Machine-learning estimates (not first-principles results)

crystal  functional  remark  electron barrier height [eV]
GdB2/Ge(111) Schottky junction  ML-r2SCAN with HSE06 band edges  this method failed a lab check; 4f levels left out  0.46
CuS2/Ge(111) Schottky junction  ML-r2SCAN with HSE06 band edges  this method failed a lab check  0.38
LaNi3/α-Ga2O3(11-20) Schottky junction  ML-r2SCAN with HSE06 band edges  this method failed a lab check  0.38
Ti2Cu3/GaN(10-10) Schottky junction  ML-r2SCAN with HSE06 band edges  this method failed a lab check  0.58